Estimated by a model fitted to DFT

cubic YMg(100) on rhombohedral Ba2NF(10-14) / surrogate r2SCAN+rVV10 (remark: this method failed a lab check: work of separation) / work of separation: 0.99 J/m^2
tetragonal TiAl(101) on cubic ErMg(100) / surrogate r2SCAN+rVV10 / work of separation: 2.53 J/m^2
hexagonal LaZn5(10-10) on orthorhombic InGaN2(100) [wurtzite (11-20)] / surrogate r2SCAN+rVV10 (remark: this method failed a lab check: work of separation) / work of separation: 2.42 J/m^2
tetragonal TaTe4(100) on trigonal PdTe2(0001) / surrogate r2SCAN+rVV10 / work of separation: 0.37 J/m^2
Fm-3m Ag(100) on Fm-3m InTe(100) / surrogate r2SCAN+rVV10 / work of separation: 1.16 J/m^2
Pnnm FeSe2(101) on I-42d MgSiAs2(101) / surrogate r2SCAN+rVV10 / work of separation: 0.74 J/m^2
cubic MgAg(110) on cubic HgF2(110) / surrogate r2SCAN+rVV10 (remark: this method failed a lab check: work of separation) / work of separation: 3.84 J/m^2
hexagonal Ti(10-11) on orthorhombic HfSi(210) / surrogate r2SCAN+rVV10 / work of separation: 3.64 J/m^2